ML estimates:

When NbAl10Cd3SbO23 (P-421m) is calculated with ML-r2SCAN meta-GGA, the electronic part of the relative permittivity at the r²SCAN level is 3.4.
We ran ML-r2SCAN meta-GGA on Sr5In4 (C2/m, no. 12) and found that its plasma frequency is 2.2 eV.
We ran ML-r2SCAN meta-GGA on non-crystalline In0.52Zn0.3Mg0.12Ga0.06O1.29 (remark: a learned potential made the glass) and found that its static dielectric constant is 14.
We ran ML-DD-RSH-CAM on the Cl_O defect in Hf8O13Se3 (P1, no. 1) (remark: further charges may be stable) and found that its ε(0/1-) − E_v is 3.2 eV.
When interstitial H in Na4Ca2Si3S10 (P6122) (in the growth that favours it most) is calculated with ML-r²SCAN+rVV10 with HSE06 band edges (remark: further charges may be stable), the formation energy (E_F = E_g/2) is 1.6 eV.
When Ga and Ti on each other's sites in Ti9Ga3Ge2Te4S18 (P-1) (charge: 0) is calculated with ML-r2SCAN meta-GGA, the formation energy of a pair of neighbouring anti-site defects is 1.1 eV.
We ran ML-HSE06 with spin–orbit coupling on the Si1−xGex (x = 0.5)/Ge1−xSnx (x = 0.0625) interface, pseudomorphic on Si0.65625Ge0.34375(001) (remark: this method failed a lab check) and found that its VBO (Si0.5Ge0.5 relative to Ge0.9375Sn0.0625) is -0.7 eV.
We ran ML-r²SCAN+rVV10 with HSE06 band edges on CuPd (110)/yttrium orthoaluminate (001) and found that its electron injection barrier is 3.9 eV.